A fitted model's guesses (not calculations):

When a substitutional N impurity at the O site in Sr2MgTeO6 in #12 is calculated with ML-r²SCAN with HSE06 band edges (remark: further charges may be stable), the acceptor ionization energy (0/-1) is 2.30 eV.

When KBi3O4Cl2 in #38 is calculated with ML-DFT-HSE06, the estimated bandgap is 3.50 eV.

When ThVO4Cl in #12 is calculated with ML-r²SCAN, quasi-harmonic to first order, the α_V/3 at 300 K (r2SCAN) is 4.8 10⁻⁶/K.

When MnPO4·K2O in C2/c is calculated with ML-r²SCAN+U and HSE06, the ε(0) is 7.5.

We ran ML-r²SCAN+rVV10 on Pnma Ni3B(010) on top of I-42d CuBS2(101) (remark: this method failed a lab check) and found that its separation work is 2.64 J m-2.

We ran ML-DFT-HSE06 on In(N3)3 in #148 and found that its estimated bandgap is 3.99 eV.

We ran ML-DFT-r2SCAN on Pt at infinite dilution in Cu (copper) and found that its solution energy referenced to the solute's elemental chemical potential is -0.59 eV.

We ran ML-DFT-r2SCAN on Bi and In on each other's sites in InBi in P63/mmc (charge: 0) and found that its E_f (close antisite pair) is 0.61 eV.

When Zn3NiO4 in Pnma (at 300 K) is calculated with ML-r²SCAN+U, the isotopically pure lattice thermal conductivity is 24.7 W/m-K.

When LaCd2F7 in P21/c is calculated with ML-r²SCAN+U, the E_form is -3.25 eV/atom.

When bilayer AcCl3 is calculated with ML-r²SCAN+rVV10 (remark: this method failed a lab check), the interfacial work of separation is 0.290 J m-2.

When In4SiSb2Te in #99 is calculated with ML-DFT-HSE06, the estimated bandgap is 0.03 eV.